Approximate values from a learned model (not first-principles results)

BaMgZnGa2 in I-4m2 | ML-DFT (r2SCAN) | lowest-energy plasmon: 11.3 eV
Ba6RhN2 in C2/m | ML-r²SCAN+rVV10 | stiffness coefficient c44: 5.1 GPa
Ni4Mg3HgZr8O24 in #146 | ML-DFT (r2SCAN) | density: 5.93 g cm⁻³
TiMnNi2Pd2Al2 in P-4m2 | ML-DFT (r2SCAN) | formation energy per atom including spin-orbit coupling: -0.62 eV per atom
PrRhGe5 in #123 | ML-DFT (r2SCAN) | reflectivity (650 nm): 60.6 %
FeCuGa in P-3m1 | ML-DFT (r2SCAN) | stiffness coefficient c44: 35.4 GPa
Ac2LaSe3Br2Cl in #14 | ML-r²SCAN with spin–orbit coupling | spin splitting of the valence band: 0.00 meV
ZnSiSb2 in #122 | ML-r²SCAN+rVV10 | phonon free energy F_ph(100 K): 27.1 meV per atom
Nb3P6MoO24 in R3 | ML-DFT (r2SCAN) | in-plane (ab) electron effective mass: 7.6 m₀
Np2Ni3PdZn4 in #115 | ML-DFT (r2SCAN) | universal anisotropy factor A_U: 1.04
Na3TaSe4 in #215 | ML-DFT (r2SCAN) | I_IR of the strongest band: 545 km/mol
Ba3Ga2Sn9 in #71 | ML-DFT (r2SCAN) | density of states at the Fermi energy: 0.387 per eV per atom
Zr4Al5Sn3AsRu6 in #71 | ML-DFT (r2SCAN) | volume: 17.2 Å^3/atom
K3P5O9 in #157 | ML-r²SCAN shifted to the HSE06 gap | optical absorption edge at 10 μm⁻¹ (direct transitions only): 5.69 eV
CdPa2Se6 in Cc | ML-r²SCAN shifted to the HSE06 gap with spin–orbit coupling | optical absorption edge at 1 μm⁻¹ (direct transitions only): 1.74 eV
ThCu4Si3 in #123 | ML-DFT (r2SCAN) | estimated E_g (with SOC): 0.00 eV